compound, symmetry, system, theory, kL (no isotope scattering) [W m-1 K-1]
K2NaNbO4, I-4, at 300 K, ML-r2SCAN, 1.43